Q: What does ML-DFT-r2SCAN give for the (10-1) surface of Ni5CuAu3Ga [C2/m]?
A: The work function is 4.79 eV.

Q: What does ML-DFT-r2SCAN give for the (110) surface of Zr2MnAu [P4/mmm]?
A: The work function is 3.88 eV.

Q: What does ML-DFT-r2SCAN give for the (114) surface of Sr3Pd2Cu2Ge4 [Immm]?
A: The work function is 3.45 eV.

Task: estimate the ML-DFT-r2SCAN result for an OsReCN3(001) slab [P21, no. 4].
Answer: work function 5.35 eV

Q: What does ML-DFT-r2SCAN give for a Sr2Pd2Zn(101) slab [C2/c, no. 15]?
A: The work function is 2.84 eV.

Q: What does ML-DFT-r2SCAN give for a Cd12Cu27Sb4As3(210) slab [Pmm2, no. 25]?
A: The work function is 4.39 eV.

Q: What does ML-DFT-r2SCAN give for a Sc2AsS(10-17) slab [R-3m, no. 166]?
A: The work function is 3.45 eV.

Task: estimate the ML-r²SCAN+rVV10 result for the (11-21) surface of VGa2 [P6222].
Answer: work function 4.41 eV